ML estimates (not simulated directly):

crystal, symmetry, method, result
KRb2Er4Mg3Rh2S12, "P-1, #2", ML-r2SCAN meta-GGA, direction-averaged phonon thermal conductivity of the isotopically pure crystal at room temperature from the Boltzmann transport equation with r2SCAN 1.5 W m⁻¹ K⁻¹
Cs4Re2O9, "P4/n, #85", ML-r2SCAN meta-GGA, static dielectric constant κ 7
K3CePu2Se6, C2/m, ML-HSE06 hybrid DFT, predicted band gap Eg 2.5 eV
Cs3NbSe4, "Pnma, #62", ML-r2SCAN+rVV10, predicted band gap Eg 2.4 eV